Estimates for ideal, clean interfaces

formula	functional	remark	result
TaAs2(20-1) [C2/m] on KNdTe2(10-14) [R-3m]	ML-r²SCAN+rVV10	this method failed a lab check: work of separation	separation work 0.7 J m⁻²
MgAg(110) [Pm-3m] on SrMg2Sb2(0001) [P-3m1]	ML-r²SCAN+rVV10	this method failed a lab check: work of separation	separation work 0.9 J m⁻²
Cu(111)/Hf-terminated SrHfO3(010) interface	ML-r²SCAN+rVV10	this method failed a lab check: a work of adhesion's change between two substrates	ideal work of separation (W_sep) 1.2 J m⁻²
CuPd(110)/Sn-terminated Ti2SnC(0001) interface	ML-r²SCAN+rVV10	this method has passed no lab check, and failed one on pairs that react	ideal work of separation (W_sep) 3 J m⁻²
Ti3SiC2(0001) [P63/mmc] on FePt(001) [P4/mmm]	ML-r²SCAN+rVV10	-	separation work 5.8 J m⁻²
Fe(110)/TiSi-terminated Ti5Si3(0001) interface	ML-r²SCAN+rVV10	this method has passed no lab check, and failed one on pairs that react	ideal work of separation (W_sep) 4.1 J m⁻²
Ag(001)/quartz-structured GeO2(0001) interface	ML-r²SCAN+rVV10	this method failed a lab check: a work of adhesion's change between two substrates	ideal work of separation (W_sep) 0.5 J m⁻²
PdCu3(100) [Pm-3m] on CdSe(11-20) [P63mc]	ML-r²SCAN+rVV10	this method failed a lab check: work of separation	separation work 1.6 J m⁻²
ScSi(001) [Cmcm] on Nb2C(100) [Pnma]	ML-r²SCAN+rVV10	-	separation work 3.3 J m⁻²
CuScO2(11-20) [P63/mmc] on AlInN2(100) [Pmc21] [wurtzite (11-20)]	ML-r²SCAN+rVV10	-	separation work 1.8 J m⁻²
Cu3Sn(001) [Pmmn] on MgBe2N2(10-11) [P-3m1]	ML-r²SCAN+rVV10	this method failed a lab check: work of separation	separation work 0.8 J m⁻²
LaGa2(0001) [P6/mmm] on Hf3Al3C5(0001) [P63/mmc]	ML-r²SCAN+rVV10	-	separation work 2.3 J m⁻²
Pt3Sn(111)/YOF(0001) interface	ML-r²SCAN+rVV10	this method failed a lab check: a work of adhesion's change between two substrates	ideal work of separation (W_sep) 0.5 J m⁻²
Cmcm CsCuO(110) on I4/m CsAgO(101)	ML-r²SCAN+rVV10	-	separation work 0.5 J m⁻²
Ta(110)/MoN(0001) interface	ML-r²SCAN+rVV10	this method has passed no lab check, and failed one on pairs that react	ideal work of separation (W_sep) 5.5 J m⁻²
Cmcm ZrSi2(010) on Pm-3m KMgH3(100)	ML-r²SCAN+rVV10	this method failed a lab check: work of separation	separation work 0.7 J m⁻²
Cu2SiSe3(010) [Cc] on Bi2Sn2O7(110) [Fd-3m]	ML-r²SCAN+rVV10	-	separation work 0.9 J m⁻²
Hf(10-10) [P63/mmc] on BiTaO4(110) [Pnna]	ML-r²SCAN+rVV10	this method failed a lab check: work of separation	separation work 3.8 J m⁻²
Ta3N5(001) [Cmcm] on Te2O5(001) [P21]	ML-r²SCAN+rVV10	-	separation work 1.3 J m⁻²
WS2(0001) [P63/mmc] on SrTa2O6(100) [Pnma]	ML-r²SCAN+rVV10	-	separation work 0.3 J m⁻²
P6/mmm YGa2(0001) on P63mc ZnO(0001)A	ML-r²SCAN+rVV10	this method failed a lab check: work of separation	separation work 4.4 J m⁻²
V(110)/IrO2(100) interface	ML-r²SCAN+rVV10	this method has passed no lab check, and failed one on pairs that react	ideal work of separation (W_sep) 6 J m⁻²
BaAgP(10-12) [P63/mmc] on RbYS2(10-14) [R-3m]	ML-r²SCAN+rVV10	-	separation work 0.7 J m⁻²
P-3m1 Hf2N2S(01-11) on C2/c SrGa4O7(100)	ML-r²SCAN+rVV10	-	separation work 1.6 J m⁻²